Surrogate-model predictions

surrogate r²SCAN+rVV10 run on ZrGe2(010) on CsICl2(01-12) (remark: this method failed a lab check: work of separation) finished: work of interfacial separation = 1.6 J/m2
surrogate r²SCAN+rVV10 run on Cr5B3(112) on TaC(100) finished: work of interfacial separation = 3.75 J/m2
surrogate r²SCAN+rVV10 run on Fm-3m Xe(100) on I41/amd TbVO4(110) finished: work of interfacial separation = 0.17 J/m2
surrogate r²SCAN+rVV10 run on ErMg(110) on CuAl2(101) finished: work of interfacial separation = 2.49 J/m2
surrogate r²SCAN+rVV10 run on Ca3WO6(010) on Ga2AsP(100) [zincblende (110)] finished: work of interfacial separation = 1.33 J/m2
surrogate r²SCAN+rVV10 run on I41/amd ThSiO4(110) on Pmn21 Cu2MgSiSe4(110) finished: work of interfacial separation = 0.83 J/m2
surrogate r²SCAN+rVV10 run on ThTe(111) on TaTe2(20-1) finished: work of interfacial separation = 1.75 J/m2
surrogate r²SCAN+rVV10 run on Fm-3m BaO(100) on F-43m AgI(110) finished: work of interfacial separation = 0.48 J/m2